{"formula": "Mg2Cd3SiO4(PO4)2", "sg": "I41/acd, tetragonal", "xc": "ML-r2SCAN", "high-frequency dielectric constant ε∞": 3.21}
{"formula": "Ag2ScPuS4", "sg": "P2/m", "xc": "ML-r2SCAN", "hole effective mass [mₑ]": 1.34}
{"formula": "Na3La2YSe6", "sg": "C2/m, monoclinic", "case": "(131) face", "xc": "ML-r²SCAN+rVV10", "surface energy per unit area [J m-2]": 0.51}
{"formula": "tetragonal Zr3Te (100)/cubic NdZn (100) junction", "xc": "ML-r²SCAN+rVV10", "remark": "this method failed a lab check", "ideal work of separation (W_sep) [J m-2]": 2.64}